* cesium calcium palladium fluoride (CsCaPdF5) (space group Imma, No. 74): ML-r²SCAN r2SCAN band gap without spin-orbit coupling 1.43 eV